Surrogate-model predictions

A complex of F at an O site and a Cr atom at an interstitial site in monoclinic HfO2 was studied in ML-HSE06, where its stabilization energy of the pair in F_O(+1) + Cr_i(-2) → F_O–Cr_i(-1) equals 0.98 eV.
The 1NN complex of S at a site normally held by O with the P-on-O substitution in alpha-quartz SiO2 (P3221) was studied in ML-predicted HSE06 (remark: shallow levels aren't counted), where its location of ε(+1/0) above the valence band edge equals 3.67 eV.
W occupying one Hf site directly beside substitutional Be on the Hf site in Hf0.5Zr0.5O2 in hafnia's polar orthorhombic form, with Hf and Zr in alternate (001) planes was studied in estimated HSE06 (remark: shallow levels aren't counted), where its energy of the +2/+1 transition below the conduction band bottom equals 4.64 eV.
Within estimated r2SCAN, Si-site Zn with an adjacent Si vacancy, q = -1 in SiC (4H) is found to have a kinetic barrier to long-range diffusion of 3.73 eV.
Within ML-hybrid DFT (HSE06), a complex of the vanadium interstitial and indium substituting for aluminum in theta-Al2O3 (remark: shallow levels aren't counted) is found to have an acceptor level (0/1−) above Ev of 6.04 eV.
The I_O-F_i complex in β-Ga2O3 was studied in ML-estimated HSE06, where its binding energy evaluated at mid-gap equals 0.92 eV.
Within ML-HSE06, the nearest-neighbour pair of Hf at a site normally held by Al and the Te_N substitutional defect in wurtzite AlN (remark: shallow levels aren't counted) is found to have a +1/0 charge-state transition energy above the VBM of 4.43 eV.